These calculated values have been blurred a little, so none is exact

monoclinic HfO2, Sc–Ba complex (Sc_Hf–Ba_Hf) by approximate HSE06 (remark: the host may rearrange around Ba_Hf–Sc_Hf(0); the host may rearrange around Ba_Hf(+1); a lower state of Ba_Hf(+1) may be missing; the host may rearrange around Sc_Hf(+1)) → Eb (Fermi level at the host's own trapped hole's level, positive means attraction) 0.37 eV
GaN, Be–As complex (Be_Ga–As_N) by approximate HSE06 (remark: As_N–Be_Ga can rearrange into a lower defect) → Eb (EF = Ev + Eg/2, positive means attraction) 0.73 eV